ML estimates (not first-principles results)

Within ML-r²SCAN, Rh5Sc4 in P-6m2, #187 is found to have a bulk modulus of 147 GPa.
PbGa2In6O8 in P-4n2, #118 was studied in ML-r2SCAN+U, where its E_form equals -1.45 eV atom⁻¹.